Surrogate-model predictions

Within estimated r2SCAN+rVV10, Fd-3m PrPt2(110) on P4/mmm CoPt(001) is found to have a work of separation of 4.09 J/m². Within estimated r2SCAN+rVV10, P4/nmm TaMoN(001) on Cmcm TaB(111) is found to have a work of separation of 2.86 J/m². P-4m2 Ga2AsP(100) [zincblende (110)] on Fm-3m KBr(100) was studied in estimated r2SCAN+rVV10, where its work of separation equals 0.24 J/m². Within estimated r2SCAN+rVV10, a film of palladium monogermanide (011) on platinum silicide (011) is found to have a work of separation of 2.73 J/m². a film of aluminum (100) on ZrW₂ (111) was studied in estimated r2SCAN+rVV10, where its work of separation equals 4.74 J/m². Pm-3m Sr3SnO(110) on I4/mcm Ta5Ge3(110) was studied in estimated r2SCAN+rVV10, where its work of separation equals 1.64 J/m². Within estimated r2SCAN+rVV10, a film of niobium diantimonide (101̄) on cubic carbon (110) (remark: this method failed a lab check: work of separation) is found to have a work of separation of 2.07 J/m². Within estimated r2SCAN+rVV10, a film of Zr₅Si₃ (101̄0) on aluminum (110) is found to have a work of separation of 3.3 J/m². Within estimated r2SCAN+rVV10, Fd-3m YPt2(110) on Pnma GdScO3(100) (remark: this method failed a lab check: work of separation) is found to have a work of separation of 2.06 J/m². Within estimated r2SCAN+rVV10, Re(0001) on PtSi(210) (MnP structure) (remark: this method has passed no lab check, and failed one on pairs that react) is found to have a work of separation of 3.31 J/m². Within estimated r2SCAN+rVV10, a film of magnesium (101̄0) on scandium digermanide (010) is found to have a work of separation of 1.95 J/m². Within estimated r2SCAN+rVV10, a film of Ti₂Se (110) on tetragonal hafnium oxide (101) (remark: this method failed a lab check: work of separation) is found to have a work of separation of 2.18 J/m². Within estimated r2SCAN+rVV10, Pmc21 ScAlN2(100) [wurtzite (11-20)] on Pnnm FeSe2(010) is found to have a work of separation of 0.74 J/m². a film of Ti₅Se₄ (110) on NbPd₃ (001) was studied in estimated r2SCAN+rVV10, where its work of separation equals 2.08 J/m². CoAl(110) on NaTaO3(010) (orthorhombic perovskite structure) was studied in estimated r2SCAN+rVV10 (remark: this method failed a lab check: a work of adhesion's change between two substrates), where its work of separation equals 0.6 J/m². P6/mmm FeSn(0001) on P6/mmm ThNi2(0001) was studied in estimated r2SCAN+rVV10, where its work of separation equals 3.78 J/m².